Neural-network predictions:

Task: estimate the ML-r2SCAN meta-GGA result for monoclinic Hf$_{2}$Ta$_{3}$Ga$_{4}$ (space group P2$_{1}$/c).
Answer: cohesive energy with spin-orbit coupling 5.56 eV/atom

Task: estimate the ML-r2SCAN+rVV10 result for CoVTe2 (space group #64).
Answer: cohesive energy with spin-orbit coupling 3.89 eV/atom